compound & symmetry & method & birefringence Δn \\
\hline
ordered AlSb₀.₈₇₅As₀.₁₂₅ & Fmm2 & ML-r²SCAN and r²SCAN+rVV10 & 0.01 \\
HfMg₂S₄ & I4/mmm & ML-hybrid DFT (HSE06) & 0.09 \\
Al₂B₈Ba₄Cl₃NaO₁₈ & P1̄ & ML-r²SCAN0, of the electrons alone, at long wavelengths & 0.04 \\
Na₄Sb₂Sr & R3̄m & ML-DFT (r2SCAN) & 0.06 \\
Al₆GaO₁₈Sr₆Y & R3̄ & ML-DFT (r2SCAN) & 0.01 \\
AlAuCr₄S₈ & F4̄3m & ML-r²SCAN and HSE06 & 0.00 \\
F₄MgMn & I4₁/a & ML-hybrid DFT (HSE06) & 0.00 \\
Br₆K₄Mg & R3̄c & ML-r²SCAN and r²SCAN+rVV10 & 0.01 \\
K₂O₉Ti₄ & C2/c & ML-hybrid DFT (HSE06) & 0.20 \\
H₂Ni₃O₁₀P₂Tl₂ & C2/m & ML-hybrid DFT (HSE06) & 0.04 \\
BaO₆Y₂Zr & R3 & ML-DFT (r2SCAN) & 0.04 \\
CrO₆Tm₃ & Pc & ML-r²SCAN+U and HSE06 & 0.05 \\
O₆SeTiZn & P312 & ML-DFT (r2SCAN) & 0.32 \\
GeO₈Ti₂Zr & P1̄ & ML-r²SCAN, of the electrons alone, at long wavelengths & 0.18 \\
Al3AsSe3 & R3m & ML-hybrid DFT (HSE06) & 0.02 \\
Tb2Si2O7 & Fd-3m & ML-DFT (r2SCAN) & 0.00 \\
GeO₆Rb₂Te & C222 & ML-hybrid DFT (HSE06) & 0.07 \\
CsO₆TeV & C2 & ML-r²SCAN and PBEsol+U & 0.38 \\
ordered Sr₁.₅Ca₀.₅ZnSb₂ & P1 & ML-r²SCAN+rVV10 and PBEsol+U & 0.13 \\
MoGe2O6 & C2/c & ML-hybrid DFT (HSE06) & 0.10 \\
O₁₂Sc₄Ti₃Y & Pm & ML-hybrid DFT (HSE06) & 0.05 \\
Sr2BiAuS6 & C2/m & ML-DFT (r2SCAN) & 0.62 \\
Al₇Ge₃Se₁₅Y & Pm & ML-hybrid DFT (HSE06) & 0.21 \\
Cd3O2Cl2 & P21/c & ML-hybrid DFT (HSE06) & 0.03 \\